Estimated by a model fitted to DFT

formula, theory, remark, interfacial work of separation [J m-2]
boron arsenate (100) [I-4]/calcium oxide (100) [Fm-3m] junction, ML-r2SCAN+rVV10, -, 0.5
VRh3 (110) [Pm-3m]/scandium trialuminide (100) [Pm-3m] junction, ML-r2SCAN+rVV10, -, 4.8
Ta(110) on NbC(001) (rock salt structure), ML-r2SCAN+rVV10, "this method has passed no lab check, and failed one on pairs that react", 3.9
IrGe (001) [Pnma]/magnesium fluoride (100) [P4_2/mnm] junction, ML-r2SCAN+rVV10, this method failed a lab check: work of separation, 0.4
niobium phosphide (101) [I4_1md]/zinc selenide (100) [F-43m] junction, ML-r2SCAN+rVV10, this method failed a lab check: work of separation, 1.7
PtCoO2 (01-12) [R-3m]/zirconia (110) [Fm-3m] junction, ML-r2SCAN+rVV10, this method failed a lab check: work of separation, 1.5
tantalum carbide (100) [Fm-3m]/zinc indium telluride (001) [I-4] junction, ML-r2SCAN+rVV10, this method failed a lab check: work of separation, 1.1
CaZnF4 (101) [I4_1/a]/SrN6 (113) [Fddd] junction, ML-r2SCAN+rVV10, -, 1
NdRhO3 (100) [Pnma]/DyNiSb (110) [F-43m] junction, ML-r2SCAN+rVV10, -, 2.8
niobium digermanide (0001) [P6_222]/SrCuAs (10-10) [P6_3/mmc] junction, ML-r2SCAN+rVV10, this method failed a lab check: work of separation, 1.7
Ta2GaC (0001) [P6_3/mmc]/tantalum digermanide (0001) [P6_222] junction, ML-r2SCAN+rVV10, -, 4.6
copper (100) [Fm-3m]/Y3TaO7 (110) [C222_1] junction, ML-r2SCAN+rVV10, this method failed a lab check: work of separation, 1.3
Ca3SiO (110) [Pnma]/ceria (111) [Fm-3m] junction, ML-r2SCAN+rVV10, -, 1.5
strontium oxide (100) [Fm-3m]/GST124 (0001) [R-3m] junction, ML-r2SCAN+rVV10, -, 0.4
P-3m1 La2O3(0001) on Cmc21 Cs2S3(110), ML-r2SCAN+rVV10, -, 0.4
Pt(001) on TiO2(110) (rutile structure), ML-r2SCAN+rVV10, this method failed a lab check: a work of adhesion's change between two substrates, 1.1